A fitted model's guesses for materials that may not exist (not first-principles results)

Ba4Sr8Zn3Sn6 (R-3m) by ML-r²SCAN -> theoretical density 4.64 g/cm3
Ba₇Ti₂InAg₇Pb₇ (P6₃/mmc, #194) by ML-r²SCAN -> theoretical density 7.44 g/cm3
Rb₃K₃Se₄S₂ (P6̄2m, #189) by ML-r2SCAN+rVV10 -> theoretical density 3.03 g/cm3
O₃Zn₂N (P4₁32, #213) by ML-HSE06 -> theoretical density 4.74 g/cm3